formula; symmetry; case; theory; remark; formation energy for EF in the middle of the band gap [eV]
trigonal CaBe7O8; P3m1; Ca-on-Be antisite defect, in the growth environment that most promotes this defect; ML-r2SCAN with HSE06 band edges; further charges may be stable; 2.12
cubic HfOTe; P213; substitutional Bi on the Hf site, in the growth environment that most promotes this defect; ML-r2SCAN with HSE06 band edges; further charges may be stable; 1.22
orthorhombic Sc2SeTe2; Immm; Sc monovacancy, in the growth environment that most promotes this defect; ML-r2SCAN with HSE06 band edges; further charges may be stable; 1.25
monoclinic NdP2; P21/c; substitutional S on the P site, in the growth environment that most promotes this defect; ML-r2SCAN with HSE06 band edges; further charges may be stable; 1.08